Estimates for ideal, clean interfaces

## C40 TaGe2(0001) with a γ′-Cu3Al(001) overlayer
estimated r²SCAN+rVV10 results
W_sep: 3.11 J/m2

## R-3m Bi(01-15) on R-3m YOF(0001)
estimated r²SCAN+rVV10 results
remark: this method failed a lab check: work of separation
W_sep: 0.19 J/m2

## cubic GaP(110) with a layered antiperovskite Na4OI2(001) overlayer
estimated r²SCAN+rVV10 results
W_sep: 0.23 J/m2

## Pm-3m ScAl3(110) on Fm-3m SrSe(100)
estimated r²SCAN+rVV10 results
remark: this method failed a lab check: work of separation
W_sep: 0.64 J/m2